Estimates, from a fitted model

Each compound, then its ML-estimated work function [electronvolts]
CuSbP$_2$Se$_6$: 5.22
In4Cu3Sn3As3Se6: 4.69
NiPt$_3$: 5.39
Mn$_3$In$_2$I$_2$Cl$_3$: 4.52
Sc0.46Sr0.54FeO3: 4.70
Sr$_6$Sn$_7$Te$_{20}$: 4.78
La$_{0.99}$Pr$_{0.01}$B$_{5.86}$: 2.85
Ta5Se6: 4.44
hexagonal Pd$_3$Ge [P6$_3$/mmc]: 4.75
TiSi$_{0.04}$C$_{0.96}$: 4.45
As2H18C6NCl [P21/c]: 4.94
Zr$_{14}$BiP$_8$: 3.65
La$_{0.71}$Ho$_{0.29}$B$_6$: 2.92
SmH₆OSnCl₃: 4.73
P8S3: 4.97
Ge$_5$H: 4.56
LaTeBr: 4.41
rhombohedral Cs$_2$Dy$_9$Se$_{11}$ [R-3]: 2.20
K$_2$SnI$_6$: 5.21
Rb$_3$BiSe$_3$: 3.59
KGa: 1.92
GePd$_2$: 4.72
TlBi$_{0.2}$Sb$_{0.8}$Te$_2$: 4.77
In$_2$VSe$_4$: 4.58
Sn$_4$Ag$_9$: 4.40
NaSmSe$_2$: 4.55
K$_{0.54}$Rb$_{2.46}$Sb$_2$Ag$_3$: 3.08
V6Pt5: 4.72
Ca$_6$MgPt$_2$O$_{10}$: 3.79
W0.3Nb0.7: 4.13